Rough figures, taken from calculations and perturbed at random

approximate HSE06 gives O on N's site next to Ti on Al's site in wurtzite AlN (P63mc) an energy released by the reaction O_N(+1) + Ti_Al(-1) → O_N–Ti_Al(0) of 1.57 eV.
approximate HSE06 predicts that Cl on C's site next to Si on C's site in 4H-SiC has an energy released by the reaction Cl_C(+1) + Si_C(0) → Cl_C–Si_C(+1) of -0.07 eV.
approximate HSE06 predicts that Si on Hf's site next to a vacancy of Hf in Hf0.5Zr0.5O2 in hafnia's polar orthorhombic form, with Hf and Zr in alternate (001) planes (remark: the host may rearrange around Si_Hf–v_Hf(0); v_Hf(0) can rearrange into a lower defect; the host may rearrange around v_Hf(0); v_Hf can rearrange into a lower defect) has a binding energy for all-neutral constituents of 1.11 eV.
approximate HSE06 gives a single F atom replacing N next to the Ge_Ga substitutional defect in wurtzite GaN (P63mc) a charge-conserving binding energy for F_N(+2) + Ge_Ga(+1) → F_N–Ge_Ga(+3) of -1.67 eV.
approximate r2SCAN gives Hf in interstitial configuration, q = +4 in fluorite CaF2 (remark: 3 of the search's elastic bands or relaxations gave no result, which could hide a lower path; In r2SCAN a form with the displaced host atom further from the guest, or the host further rearranged, lies up to 0.7 eV below the lowest compact form; The r2SCAN search in 324 sites also met a path whose top is at only about 2.3 eV) a hopping barrier for long-range diffusion (in all three dimensions) of 2.83 eV.
approximate r2SCAN predicts that interstitial Fe diffusion in ZnSe (F-43m) (zinc-blende, charge +1, unpaired electrons: 3) (remark: The search reached its limit of time before it had tried every likely hop, so a lower path is likelier than usual) has an activation energy for migration (in all three dimensions) of 1 eV.
approximate HSE06 gives In on the Ga sublattice in the first coordination shell of interstitial H in zinc-blende GaAs a transition level above valence band (+1/-1) of 0.47 eV.
approximate HSE06 predicts that N on O's site next to Y on Sn's site in α-SnO (P4/nmm) (remark: N_O–Y_Sn(0) has rearranged away from the named sites) has a binding energy (positive if they attract) (Fermi level at the valence band's top) of 0.48 eV.
approximate HSE06 gives N on P's site next to Zn on In's site in zinc-blende InP a neutral binding energy of -0.36 eV.
approximate HSE06 predicts that interstitial C in silicon has a transition level above valence band (+1/0) of -0.17 eV.
approximate HSE06 predicts that Ag in interstitial configuration [+1] in β-Si3N4 has a diffusion barrier (along [0 0 1]) of 0.2 eV.
approximate HSE06 predicts that the Mg_Ti-Nb_Ti complex in tetragonal SrTiO3 (remark: sensitive to the host's soft mode; the perfect host can distort, which the reference lacks; the host may rearrange around Mg_Ti–Nb_Ti(+1)) has a (+1/-1) level measured from the valence band maximum of 0.55 eV.